In place of calculations or measurements, all entries below give a machine-learned model's estimate of what the named method would yield. Some random noise has been added.

Going by ML-HSE06, the defect binding energy (pair and separate parts all uncharged, positive means bound) for the S interstitial next to an extra Pt atom between lattice sites in ZnO (P63mc) should be 2.5 eV.
For reference, the ML-r2SCAN dopant segregation energy (positive if the dopant prefers the semiconductor interior to every interface site) for the AuGa/SiGe(110) heterointerface hosting an extra H atom between lattice sites (remark: an idealized interface) is -1.6 eV.
Note that the ML-HSE06 pair stabilization energy (energy saved by combining two neutral defects into a neutral complex) for In2O3 (Ia-3) with one Re atom in place of a host In atom sitting right next to an interstitial Pd atom is 0.87 eV.
In the ML-HSE06 description of a single N atom replacing O and an interstitial Pd atom in adjacent positions in the HfZrO4 lattice, the neutral-pair binding energy is 4.1 eV.
The short answer is that the ML-r2SCAN relaxed film-substrate work of separation for the In(101)/MoSi-ended Mo3Si(001) (A15 structure) interface with 5.1e14 Cl atoms per square centimetre (remark: not checked against measurements) is 0.6 J/m2.
The work of separation (relaxed separated slabs minus the joined interface, per unit area, with the impurity on its preferred side) obtained with ML-r2SCAN+rVV10 for Cu(111) on MoB2(10-14) (rhombohedral MoB2 structure) with S at 12.8 atoms per nm² trapped beneath the film (remark: this method has passed no lab check, and failed one on pairs that react) is 1.1 J/m2.
For a single Al atom replacing Ge at the junction of Li (bcc) and Ge(001) (remark: an idealized interface), we find the ML-r2SCAN segregation energy per atom (most stable interface position minus a position inside the semiconductor) to be -0.5 eV.
Here the neutral binding energy (referenced to the two isolated neutral defects, positive if pairing is favoured) for As substituting for Mo as a nearest neighbour of Co occupying one Mo site in monolayer MoSe2 is given by ML-HSE06 as 1.18 eV.
In ML-HSE06, the complex binding energy (sum of the two neutral formation energies minus that of the neutral pair) associated with a single Si atom replacing O and one Se atom in place of a host O atom side by side in α-Al2O3 is about 0.60 eV.
For a system consisting of an interstitial Mo atom at the Si(111) face beneath a layer of IrO2 (remark: an idealized interface), the ML-r2SCAN dopant segregation energy (best interface site relative to the semiconductor interior, negative if the interface is preferred) is about -2.5 eV.
We consider a pair of adjacent defects in cubic BN comprising Cl at a site normally held by N and the Au-on-B substitution, for which the ML-HSE06 neutral complex binding energy is 3.52 eV.
The pair binding energy for a complex of P on the Ge sublattice and one N atom in an interstitial position at nearest-neighbour separation in SiGe, ordered as zinc blende (the real alloy is random) (remark: all defects neutral), according to ML-HSE06, is about 1.45 eV.
Evaluating the complex binding energy (sum of the two neutral formation energies minus that of the neutral pair) for a defect pair in ZnO (P63mc) with As substituting for Zn next to As at a site normally held by Zn with ML-HSE06 gives 1.9 eV.
Next is Be(0001)/Nb-ended NbB2(0001) (aluminium diboride structure) with H impurities at 8.6e14 cm⁻² between film and substrate (remark: not checked against measurements), where ML-r2SCAN puts the separation energy per unit area (after relaxation, impurity kept on the side that minimizes the energy) at 2.4 J/m².
In ML-r2SCAN, the interface segregation energy associated with Ga on a host lattice site at the Si(110) face beneath a layer of Al (remark: an idealized interface) is -1.0 eV.
What does ML-HSE06 give for the defect-pair binding energy of the 1NN complex of a single O interstitial with the Co interstitial in rutile TiO2 (remark: all defects neutral)? 2.4 eV.
The predicted segregation energy (minimum dopant energy over interface sites minus its energy within the semiconductor) for the P-on-Si substitution at the interface of TaC on SiGe(001) (remark: an idealized interface), using ML-r2SCAN, is -1.40 eV.
